ML estimates:

Formula & Functional & Remark & Formation energy per atom [eV per atom] \\
\hline
non-crystalline Ta–Si–C–H (10 at.% Ta, 23 at.% Si, 60 at.% C and 7 at.% H, 2.370 g/cm3) & ML-r2SCAN+rVV10 & a learned potential made the glass & 0.3 \\